According to ML-r²SCAN shifted to the HSE06 gap, Zn2P2S (I-4m2) has a direct optical absorption onset E_onset at 10 μm⁻¹ of 3.25 eV. At the ML-r2SCAN meta-GGA level, Mg2Ag2P3 (C2/m) shows an interband part of Im ε(ω) at a photon energy of 5 eV of 9.5. At the ML-r2SCAN meta-GGA level, Ti2CoIr5B2 (Cc) shows a cohesive energy of the solid of 6.85 eV/atom. At the ML-r2SCAN meta-GGA level, Bi2NaF8 (C2/m, #12) shows an interband part of Im ε(ω) at a photon energy of 0.5 eV of 1.80. According to ML-r²SCAN with HSE06 band edges, the YPb3–Si(001) interface (remark: this method failed a lab check) has a φ_Bp of 0.94 eV. According to ML-r2SCAN meta-GGA, a neutral Sn vacancy in Sn2Zr2C (P63/mmc, #194) (μ_Sn at the Sn-rich limit) has a formation energy before relaxation of 1.27 eV. According to ML-r2SCAN meta-GGA, Mo5LaO8 (P21/c, #14) has a dip reflectivity R_dip of 28.4 %. At the ML-r2SCAN meta-GGA level, Ce11Ni4In9 (Cmmm) shows a calculated density of 7.67 g/cm³. According to ML-r2SCAN meta-GGA, Ag4Au2Ir3 (C2/m, #12) has an interband part of Im ε(ω) at a photon energy of 3 eV of 12.4. According to ML-r2SCAN meta-GGA, Zn4ScY (P6/mmm, #191) has an average speed of sound of 3.41 km/s. At the ML-r²SCAN+rVV10 level, a neutral Hf vacancy in PtHfSb2 (P4/nmm, #129) (μ_Hf at the Hf-rich limit) shows a change in total magnetization of 0.01 μ_B. According to ML-r2SCAN meta-GGA, La2MgGa4Zn3 (P-4m2) has an elastic modulus c33 of 117 GPa. At the ML-r2SCAN meta-GGA level, Zn5CuPt4 (P4/mmm, #123) shows an optical reflectivity R at 450 nm of 50.5 %. At the ML-r²SCAN+rVV10 level, CsCl-type TbMg(100)/trigonal BaMg2Sb2(0001) shows a shortest nearest-neighbor distance across the interface of 3.01 Å. According to ML-r2SCAN meta-GGA, PtZnY2 (P4/mmm, #123) has an elastic modulus c13 of 63 GPa. According to ML-r2SCAN meta-GGA, Ra4SrCl10 (I4/m) has a r2SCAN-calculated gap in the absence of spin-orbit effects of 5.90 eV.